Machine-learning estimates, not calculations

[surrogate HSE06] monoclinic HfO2, O_Hf-V_Hf pair (remark: shallow levels aren't counted): transition level above valence band (-2/-3) = 2.19 eV
[ML-HSE06] monoclinic ZrO2, As on the Zr site paired with Ga in place of one Zr atom: binding energy for E_F pinned at the host's own trapped hole's level = 0.35 eV
[ML-estimated HSE06] wurtzite GaN, nearest-neighbour pair of a single Li interstitial and Ge on the Ga sublattice: fixed-charge binding energy (q = 0) = -0.47 eV
[ML-HSE06] low quartz (SiO2), Sr on Si's site next to interstitial Cu: binding energy for all-neutral constituents = 6.84 eV
[ML-predicted HSE06] beta-Ga2O3, Mn substituting for Ga as a nearest neighbour of a single Hf atom replacing Ga: binding energy (positive if they attract) (Hf_Ga(+1) + Mn_Ga(+1) → Hf_Ga–Mn_Ga(+2)) = -0.26 eV
[surrogate HSE06] silicon, Pd_Si-Se_Si pair: binding energy for all-neutral constituents = 1.53 eV
[ML-HSE06] zinc-blende AlAs (F-43m), Li_Al-F_i pair (remark: shallow levels aren't counted): (-1/-3) level measured from the valence band maximum = 1.53 eV
[ML-estimated HSE06] wurtzite AlN, As on N's site next to Mn on Al's site: binding energy (positive if they attract) (As_N(0) + Mn_Al(0) → As_N–Mn_Al(0)) = 1.03 eV
[surrogate HSE06] 3C-SiC, interstitial Ni atom with one O atom in place of a host C atom as its nearest neighbour (remark: shallow levels aren't counted): +1/0 charge-state transition energy above the VBM = 1.92 eV
[surrogate HSE06] quartz-type GeO2, 1NN complex of an empty Ge lattice site with substitutional Fe on the Ge site (remark: shallow levels aren't counted): transition level above valence band (-3/-4) = 5.04 eV